Q: What does ML-r2SCAN+rVV10 give for Ho2SeS2 (space group R-3m) (temperature: 300)?
A: The mean κ_lat at 300 K with no phonon–isotope scattering (r2SCAN phonon BTE) is 6.2 W/(m·K).

Task: estimate the ML-r2SCAN result for HfCuRbO2S (space group Cmcm) (for T = 300 K).
Answer: isotopically pure lattice thermal conductivity 3.3 W/(m·K)

Q: What does ML-r2SCAN+rVV10 give for YPTeS3 (space group C2/m) (for T = 300 K)?
A: The isotopically pure lattice thermal conductivity is 1.80 W/(m·K).

Q: What does ML-r2SCAN give for BaPtOF4 (space group P3m1) (at 300 K)?
A: The isotopically pure lattice thermal conductivity is 1.59 W/(m·K).

Q: What does ML-r2SCAN give for SnAg12Ge2Se3S6 (space group P3m1) (for T = 300 K)?
A: The isotopically pure lattice thermal conductivity is 0.313 W/(m·K).

Q: What does ML-r2SCAN+U give for V2CoMgBa2F14 (space group C2/c) (for T = 300 K)?
A: The isotopically pure lattice thermal conductivity is 1.53 W/(m·K).

Task: estimate the ML-r2SCAN+rVV10 result for ReVS4 (space group Pmma) (temperature: 300).
Answer: mean κ_lat at 300 K with no phonon–isotope scattering (r2SCAN phonon BTE) 56 W/(m·K)

Q: What does ML-r2SCAN+U give for Pd3B2O6 (space group Ama2) (for T = 300 K)?
A: The isotopically pure lattice thermal conductivity is 18.0 W/(m·K).

Q: What does ML-r2SCAN give for SrSi2O5 (space group Cmce) (for T = 300 K)?
A: The isotopically pure lattice thermal conductivity is 6.3 W/(m·K).

Task: estimate the ML-r2SCAN result for Rb2AgAs3Se6 (space group Pmma) (at 300 K).
Answer: isotopically pure lattice thermal conductivity 0.40 W/(m·K)

Q: What does ML-r2SCAN+rVV10 give for CeICl3 (space group Immm)?
A: The mean κ_lat at 300 K with no phonon–isotope scattering (r2SCAN phonon BTE) is 1.13 W/(m·K).

Q: What does ML-r2SCAN+rVV10 give for Ag2FeSnSe4 (space group Cm) (at 300 K)?
A: The isotopically pure lattice thermal conductivity is 0.61 W/(m·K).

Q: What does ML-r2SCAN+rVV10 give for BP (space group R3m) (temperature: 300)?
A: The mean κ_lat at 300 K with no phonon–isotope scattering (r2SCAN phonon BTE) is 323 W/(m·K).

Task: estimate the ML-r2SCAN result for Zn8GeSn2As2Se7 (space group P-4m2) (temperature: 300).
Answer: mean κ_lat at 300 K with no phonon–isotope scattering (r2SCAN phonon BTE) 10.3 W/(m·K)

Q: What does ML-r2SCAN give for OsLi2Na2O6 (space group P-31m) (for T = 300 K)?
A: The isotopically pure lattice thermal conductivity is 3.08 W/(m·K).

Q: What does ML-r2SCAN give for Ba3Ir2O9 (space group R-3c) (at 300 K)?
A: The isotopically pure lattice thermal conductivity is 1.95 W/(m·K).

Task: estimate the ML-r2SCAN result for Ba2S3 (space group Cm) (temperature: 300).
Answer: mean κ_lat at 300 K with no phonon–isotope scattering (r2SCAN phonon BTE) 1.07 W/(m·K)

Q: What does ML-r2SCAN+rVV10 give for Ba10MgAl5GaS20 (space group Cc) (at 300 K)?
A: The isotopically pure lattice thermal conductivity is 0.69 W/(m·K).

Task: estimate the ML-r2SCAN result for Ba4SiP4 (space group P-421c).
Answer: mean κ_lat at 300 K with no phonon–isotope scattering (r2SCAN phonon BTE) 1.71 W/(m·K)

Task: estimate the ML-r2SCAN+rVV10 result for RbTaMnMoSeS5 (space group C2/m).
Answer: mean κ_lat at 300 K with no phonon–isotope scattering (r2SCAN phonon BTE) 2.65 W/(m·K)

Q: What does ML-r2SCAN give for BiGaInSbO6 (space group P2) (for T = 300 K)?
A: The isotopically pure lattice thermal conductivity is 2.64 W/(m·K).

Q: What does ML-r2SCAN give for OsAs4 (space group P21/c)?
A: The mean κ_lat at 300 K with no phonon–isotope scattering (r2SCAN phonon BTE) is 15.1 W/(m·K).

Q: What does ML-r2SCAN give for FeBiTeO6 (space group P-31c) (for T = 300 K)?
A: The isotopically pure lattice thermal conductivity is 4.6 W/(m·K).

Task: estimate the ML-r2SCAN+rVV10 result for CsSbCl4 (space group C2/m) (at 300 K).
Answer: isotopically pure lattice thermal conductivity 0.50 W/(m·K)